C11H16N2O4S (space group P21) | ML-r2SCAN+rVV10 | me* 7.6 m₀
Mg2CaF6 (space group Cmc21) | ML-DFT-r2SCAN | me* 0.56 m₀
ZnSnSe3 (space group P2221) | ML-DFT-r2SCAN | me* 0.176 m₀
CuPd2F6 (space group R-3) | ML-DFT-r2SCAN | me* 9.2 m₀
RbLiBeSe2 (space group I-4m2) | ML-r2SCAN+rVV10 | me* 0.39 m₀
TcHInCl6 (space group P1) | ML-r2SCAN+rVV10 | me* 14.5 m₀
Rb2AuSb (space group Cmcm) | ML-r2SCAN+rVV10 | me* 0.36 m₀
ZnCoSnO4 (space group Imma) | ML-r2SCAN+U | me* 0.29 m₀
Sc(CH3ON)2(HCO2)3 (space group C2) | ML-DFT-r2SCAN | me* 9.1 m₀
Rb2NpS2Br4F18 (space group P-1) | ML-r2SCAN+rVV10 | me* 38 m₀
SbH3SO4F6 (space group P-1) | ML-r2SCAN+rVV10 | me* 1.07 m₀
BeSi5C4N2 (space group P-4m2) | ML-DFT-r2SCAN | me* 0.36 m₀